Estimated by a model fitted to DFT

surrogate HSE06 gives a nearest-neighbor pair of a C_i interstitial and Bi in place of one Si atom in 4H-SiC in P63mc a binding energy (positive if they attract) (Fermi level at the conduction band's bottom) of 0.34 eV.
surrogate HSE06 predicts that the C_i-F_i complex in theta-Al2O3 has a neutral-state association energy of 3.03 eV.
ML-estimated HSE06 predicts that a complex of the C-on-S substitution and a single P atom replacing W at nearest-neighbour separation in bulk 2H-WS2 has a charge-neutral pair binding energy of 0.41 eV.
estimated HSE06 gives Zr on Al's site next to interstitial Be in wurtzite AlN a complex binding energy with E_F at the conduction band's bottom of 1.16 eV.
estimated HSE06 gives F at an O site next to Mo at a Ga site in β-Ga2O3 a stabilization energy of the pair in F_O(+1) + Mo_Ga(+1) → F_O–Mo_Ga(+2) of -0.49 eV.
ML-predicted HSE06 predicts that F at a site normally held by O with one Re atom in place of a host Zr atom as its nearest neighbour in Hf0.5Zr0.5O2 in hafnia's polar orthorhombic form, with Hf and Zr in alternate (001) planes has a Fermi-level-dependent binding energy at mid-gap of -0.2 eV.
surrogate HSE06 gives the B_Hf-Sc_Hf pair in m-HfO2 a binding energy for E_F pinned at the conduction band's bottom of -0.39 eV.
ML-estimated HSE06 predicts that the Ta_Zr-Cr_i complex in monoclinic ZrO2 in P21/c has a binding energy of the -1 complex of 0.5 eV.
ML-HSE06 gives a Hf_Ga substitution paired with a vacancy on the phosphorus site in zinc-blende GaP a E_B (neutral) of 2.23 eV.
estimated HSE06 predicts that the nearest-neighbour configuration of one Mo atom in place of a host In atom and the Si-on-O substitution in bixbyite In2O3 in Ia-3 has a defect-pair binding energy for Mo_In(+2) + Si_O(+4) → Mo_In–Si_O(+6) of -2.17 eV.
surrogate HSE06 predicts that a single Ca atom replacing Sn and a single Mg atom replacing Sn side by side in rutile SnO2 has a binding energy associated with Ca_Sn(-2) + Mg_Sn(-2) → Ca_Sn–Mg_Sn(-4) of -1.62 eV.
ML-HSE06 predicts that the Hf_Be-Y_Be pair in wurtzite BeO in P63mc has a neutral-state association energy of 1.89 eV.
ML-estimated HSE06 gives a Lu_Ga substitution paired with Nb in place of one Ga atom in wurtzite GaN an energy gain upon Lu_Ga(0) + Nb_Ga(+1) → Lu_Ga–Nb_Ga(+1) of 0.23 eV.
ML-HSE06 gives Zn on the B site beside O in place of one As atom in cubic BAs in F-43m a binding energy (positive if they attract) (O_As(0) + Zn_B(-1) → O_As–Zn_B(-1)) of 1.34 eV.
ML-HSE06 gives an interstitial Li atom with the H_i defect as its nearest neighbour in fluorite CeO2 a binding energy (positive if they attract) (H_i(0) + Li_i(+1) → H_i–Li_i(+1)) of 0.22 eV.
ML-HSE06 predicts that a nearest-neighbor pair of Zr replacing a Si atom and a Sc atom occupying a Si site in Si2N2O in Cmc21 has a binding energy when E_F lies at the conduction band's bottom of -0.83 eV.